Sc4NiAs4Pt3 in P-62m
functional: ML-r2SCAN
remark: without LO-TO splitting
top zone-centre optical mode: 274 cm-1